Ir3MgNb2 [#123] | ML-DFT (r2SCAN) | C13: 165 GPa
BrNb3O7 [#62] | ML-DFT (r2SCAN) | mh* (∥ c): 4.8 m0
B4ErV [#55] | ML-DFT (r2SCAN) (remark: 4f moments left out) | electron spin polarisation at εF: 8 %
CaHgO2 [#166] | ML-DFT (r2SCAN) | magnetic moment per atom: 0.000 μ_B/atom
ZrTi4Co5 [P4/mmm] | ML-DFT (r2SCAN) | magnetization: 0.373 T
AgPt3 [#139] | ML-DFT (r2SCAN) | C44: 77.9 GPa
CuHg3O4 [P-4] | ML-r2SCAN+U | pressure coefficient of the band gap dE_g/dP: -26 meV/GPa
AlLaPd2Sb [#129] | ML-DFT (r2SCAN) | universal anisotropic index: 0.62
InO6ScSi [#163] | ML-DFT (r2SCAN) | highest phonon frequency ω_max: 858 cm⁻¹
Rh2SnY2 [#15] | ML-DFT (r2SCAN) | cohesive energy Ec including the spin-orbit interaction: 5.25 eV atom⁻¹
Ca4P8Si5 [#115], 300 K | ML-DFT (r2SCAN) | percentage contribution of four-phonon processes to the scattering of heat-carrying phonons: 9.6
Ga2Mo5O18Sb3 [#109] | ML-DFT (r2SCAN) | θD: 506 K